| formula | symmetry | system | method | heat of solution from its element [eV] |
|---|---|---|---|---|
| tetragonal tin | #141 | isolated Zn impurity | ML-DFT-r2SCAN | 0.35 |